Machine-learning estimates, not calculations

compound & space group & case & method & remark & result \\
\hline
monoclinic Ga2O3 & - & substitutional La on the Ga sublattice paired with a Na_Ga substitution & surrogate HSE06 & - & binding energy at E_F = mid-gap 0.19 eV \\
monoclinic HfO2 & - & Fe_i-N_i pair & surrogate HSE06 & shallow levels aren't counted & transition level above valence band (+2/+1) 2.09 eV \\
monoclinic ZrO2 & - & V_O-V_Zr pair & estimated HSE06 & - & complex binding energy for total charge +1 1.83 eV \\
CaF2 & Fm-3m & complex of Nb at a Ca site and a F interstitial & surrogate HSE06 & - & binding energy for Nb_Ca(+1) + F_i(-1) → Nb_Ca–F_i(0) 0.78 eV \\
α-Al2O3 & - & substitutional Ti on the Al sublattice beside Be substituting for Al & surrogate HSE06 & shallow levels aren't counted & E(+1/0) − E_VBM 0.69 eV \\
α-quartz SiO2 & - & Lu_Si-K_i complex & ML-estimated HSE06 & shallow levels aren't counted & energy of the 0/-2 transition above the valence band top 7.32 eV \\
wurtzite AlN & - & extra, interstitial N atom beside N on the Al site & ML-predicted HSE06 & shallow levels aren't counted & energy of the 0/-1 transition above the valence band top 2.81 eV \\
LiTaO3 & R3c & Na interstitial in the +1 charge state, rhombohedral & ML-estimated r2SCAN & - & migration barrier 1.44 eV \\
SiGe, ordered as zinc blende (the real alloy is random) & - & La on Si's site next to Mg on Si's site & estimated HSE06 & - & reaction energy gain for La_Si(0) + Mg_Si(-1) → La_Si–Mg_Si(-1) 0.52 eV \\
HfZrO4 & Pc & substitutional C on the Hf site as a nearest neighbour of Ag on the Hf sublattice, an ordered alloy & ML-predicted HSE06 & shallow levels aren't counted & energy of the 0/-1 transition above the valence band top 1.09 eV \\
zircon, ZrSiO4 & - & Sb on Si's site next to interstitial Na & ML-HSE06 & - & binding energy of the complex formed via Sb_Si(-1) + Na_i(+1) → Sb_Si–Na_i(0) 0.82 eV \\
zinc-blende InP & - & first-neighbour pair formed by the Sc-on-In substitution and Sn substituting for In & ML-predicted HSE06 & - & pair binding energy at total charge +1 -0.01 eV \\
diamond-cubic Ge & - & Lu on Ge's site next to interstitial O & surrogate HSE06 & - & binding energy of the neutral pair 0.5 eV \\
C & Fd-3m & -1 state of substitutional O on the C sublattice diffusing with a C vacancy, diamond-cubic & ML-predicted HSE06 & - & long-range migration barrier 5.89 eV \\
rhombohedral LaAlO3 & R-3c & first-neighbour pair formed by interstitial H and an interstitial C atom & estimated HSE06 & - & E_B (neutral) 2.67 eV \\
rock-salt MgO & - & -1 state of Cl_i & estimated r2SCAN & - & rate-limiting migration barrier 1.59 eV \\
hexagonal La2O3 & - & substitutional C on the La site as a nearest neighbour of substitutional Be on the La site & surrogate HSE06 & shallow levels aren't counted & ε(-2/-4) − E_V 4.2 eV \\
zinc-blende ZnSe & - & Si on Zn's site next to interstitial H & estimated HSE06 & - & binding energy (positive if they attract) (between neutral defects) 2.08 eV \\
HfSiO4 & I41/amd & Y_Hf substitutional defect adjacent to substitutional Re on the Hf site & surrogate HSE06 & - & binding energy (Fermi level at the valence band's top) 0.47 eV \\
wurtzite GaN & - & Ca_Ga-Ti_Ga pair & ML-predicted HSE06 & shallow levels aren't counted & ε(+1/0) above the valence band maximum 0.13 eV \\
α-quartz GeO2 & - & C_O-Nb_Ge complex & ML-estimated HSE06 & - & stabilization energy of the pair in C_O(-1) + Nb_Ge(0) → C_O–Nb_Ge(-1) 2.16 eV \\
bulk 2H-WS2 & - & yttrium on the tungsten site beside selenium in place of one sulfur atom & ML-estimated HSE06 & - & reaction energy gain for Se_S(0) + Y_W(0) → Se_S–Y_W(0) 0.12 eV \\
diamond cubic Si & Fd-3m & nearest-neighbor pair of interstitial Fe and Pd at a Si site & ML-HSE06 & - & binding energy (positive if they attract) (Pd_Si(0) + Fe_i(+1) → Pd_Si–Fe_i(+1)) 0.71 eV \\
β-Si3N4 & - & nearest-neighbour pair of a single Hf atom replacing Si and one Y atom in place of a host Si atom & ML-estimated HSE06 & shallow levels aren't counted & transition level below conduction band (+1/0) 5.47 eV \\
3C-SiC & - & one H atom in an interstitial position next to the Li interstitial & ML-HSE06 & shallow levels aren't counted & ε(+2/0) referenced to the valence band edge 1.19 eV \\
Y3Al5O12 & Ia-3d & interstitial selenium diffusion, garnet, charge +2 & ML-estimated r2SCAN & - & hopping barrier for long-range diffusion 1.08 eV \\
zinc-blende ZnS & - & substitutional Cl on the S site next to F on the S sublattice & ML-HSE06 & - & binding energy of the +2 complex -0.2 eV \\
bixbyite In2O3 & Ia-3 & Mn interstitial beside Ti replacing an In atom & ML-estimated HSE06 & shallow levels aren't counted & thermodynamic charge transition level (+3/+2) from the valence band 1.58 eV \\
wurtzite ZnO & - & Nb_Zn-Si_Zn pair & ML-predicted HSE06 & - & binding energy of the complex formed via Nb_Zn(+2) + Si_Zn(+2) → Nb_Zn–Si_Zn(+4) -1.62 eV \\
cubic GaAs & - & complex of Ca on the Ga site and Zn substituting for Ga & estimated HSE06 & - & binding energy in the neutral charge state 0 eV \\
bixbyite Y2O3 & - & Si_Y substitutional defect paired with one Cu atom in place of a host Y atom at nearest-neighbour distance & ML-HSE06 & shallow levels aren't counted & transition level above valence band (-1/-3) 5.03 eV \\